Surrogate-model predictions

crystal  symmetry  case  method  remark  result
baddeleyite-type HfO2  -  Mn–Ti defect pair (Mn_i–Ti_Hf)  ML-predicted HSE06 hybrid DFT  shallow levels aren't counted  (1+/2+) defect level above the top of the valence band 2.64 eV
4H-SiC  P63mc  P on C's site next to S on Si's site  ML-estimated HSE06 hybrid DFT  -  pairing energy ((P_C–S_Si)[3+] from P_C[1+] + S_Si[2+], positive means attraction) -1 eV